Values estimated by a neural network

ML-r2SCAN gives YScZrPbB3C (space group P-6m2) a bulk modulus B$_0$ of 136 GPa.
ML-r2SCAN predicts that MnRhO$_4$ (space group I4$_1$md) has a bulk modulus B$_0$ of 247 GPa.
ML-r2SCAN gives LiTb$_2$Pd$_5$ (space group R3) a bulk modulus B$_0$ of 108 GPa.
ML-r2SCAN predicts that ordered Na$_{1.5}$Li$_{1.5}$As (space group P2$_1$/m) has a bulk modulus B$_0$ of 27 GPa.
ML-r2SCAN predicts that Hf$_4$Mn$_3$Rh (space group Pmmm) has a bulk modulus B$_0$ of 135 GPa.
ML-r2SCAN gives Ta$_6$Mo$_2$Rh (space group C2/m) a bulk modulus B$_0$ of 234 GPa.
ML-r2SCAN predicts that ScNb2C3 (space group Pnma) has a bulk modulus B$_0$ of 266 GPa.
ML-r2SCAN gives ZrPd7Sb2 (space group I4/mmm) a bulk modulus B$_0$ of 145 GPa.
ML-PBEsol predicts that Fe$_9$Si (space group I4$_1$/amd) has a bulk modulus B$_0$ of 223 GPa.
ML-r2SCAN gives P$_4$MnS$_4$ (space group I$\bar{4}$2m) a bulk modulus B$_0$ of 18 GPa.
ML-r2SCAN+U predicts that ZrS2O8 (space group P-3m1) has a bulk modulus B$_0$ of 44 GPa.
ML-r2SCAN predicts that Sc$_2$Ti$_2$MoIr$_3$Pd$_4$ (space group P$\bar{4}$m2) has a bulk modulus B$_0$ of 203 GPa.